Predictions of a model fitted to DFT for real and hypothetical materials.

| Formula | Symmetry | Case | Method | Result |
|---|---|---|---|---|
| NpUH$_2$N$_5$ | Cmmm, orthorhombic | - | ML-r²SCAN | effective hole mass for density of states calculations 3.8 m₀ |
| Sr$_2$AlGe$_2$ | P4/mbm, tetragonal | - | ML-r²SCAN | ρ × λ (worst axis) 30 ×10⁻¹⁶ Ω m² |
| Ag$_2$VCu | P4/mmm, tetragonal | - | ML-r²SCAN | largest sphere-integrated spin magnetic moment 1.9 μ_B |
| Ti$_4$FeRh | P4/mmm, tetragonal | - | ML-r²SCAN | minimum principal-axis bare plasma energy ħω_p,min 2.6 eV |
| Sr$_8$Al$_3$GePSe$_3$O$_{24}$ | P$\bar{1}$, triclinic | - | ML-r2SCAN+U shifted to the HSE06 gap | RI (long-wavelength limit) 1.9 |
| TaICl$_4$ | I4/m, tetragonal | evaluated at temperature T = 300 K | ML-r2SCAN+rVV10 | lattice component of thermal diffusivity 0.6 mm²/s |
| B2P2O7F2 | Cm | - | ML-r2SCAN shifted to the HSE06 gap | estimated optical absorption onset relative to E$_g$ 0.70 eV |
| HfZr3Rh2 | P4mm | - | ML-r²SCAN | small-sphere absorption in water over the 400–700 nm range 13 μm²/μm³ |